Estimates only: a machine-learned model predicted what each named method would give, and no value below is a calculation or measurement. Some random noise has been added.

We consider the (Co_Ge–Fe_Ge) defect complex in zinc blende SiGe (F-43m, ordered alloy phase), for which the estimated HSE06 complex binding energy (neutral pair from neutral constituents, positive = bound) is about 0.38 eV.
For reference, the estimated r2SCAN separation energy per unit area (after relaxation, impurity kept on the side that minimizes the energy) for the Al (111)/Ti-terminated TiB$_{2}$ (0001) stack with 0.56 ML of N between the layers (remark: not checked against measurements) is 2.63 J/m².
In the estimated HSE06 description of the product of an extra O atom on the monolayer falling into the Te vacancy in MoTe$_{2}$ monolayer, the pair binding energy (neutral charge states, negative if unbound) is 3.23 eV.
We report the estimated r2SCAN minimum segregation energy (interface minus semiconductor interior, at the most favourable site) for an interface between ScPt and SiGe (001) containing the Cu_i defect (remark: an idealized interface) as -1.63 eV.
We consider the Ag_Si–W_Si complex in diamond cubic Si (Fd3̄m, no. 227), for which the estimated HSE06 pairing energy (energy cost of separating the pair) for neutral defects is about 0.7 eV.
Evaluating the work of separation (relaxed separated slabs minus the joined interface, per unit area, with the impurity on its preferred side) for the Ni (001)/YF$_{3}$ (111) boundary decorated with S at a coverage of 0.44 ML (remark: this method failed a lab check: a work of adhesion's change between two substrates) with estimated r²SCAN+rVV10 gives 0.4 J/m².
